Neural-network predictions for possibly hypothetical materials (not first-principles results)

Crystal	Symmetry	Theory	Hole mass [m_e]
Bi2 Ca1 O4	Cm	ML-r2SCAN	2.15
F1 Rb1 S2 U1	P1	ML-r2SCAN+rVV10	7.4
Cs4 F10 Zn3	I4/mmm	ML-r2SCAN	3.2
Ba2 Li2 Np1 S5	C2/m	ML-r2SCAN	3.6
Ge4 Mn1 Se5	I4	ML-r2SCAN	0.299
ordered Ba0.5Ca1.5SnPbO6	Fm-3m	ML-r2SCAN	2.17
CdNiZn3O8	P212121	ML-r2SCAN+U	4.9
Rb2NaTlHBr3	P-1	ML-r2SCAN+rVV10	3.15
FrEuMo2O8	P4/nnc	ML-r2SCAN	8.9
O10 Pd2 Rb4 Rh1	Cmc21	ML-r2SCAN	14.4
Ca3 Mg1 Si2	Ibam	ML-r2SCAN	0.60
Ba3Lu4CuGe4O18	P-1	ML-r2SCAN	22.0